Compound; Functional; Remark; Unrelaxed work of separation [J/m²]
CaCd electrode on a-SiO₂; ML-r²SCAN; a learned potential made the glass; 2.22